Estimated by a model fitted to DFT

estimated HSE06 predicts that Cr substituting C and migrating via a C vacancy carrying total charge +3 in 3C-SiC has a migration barrier of 6 eV.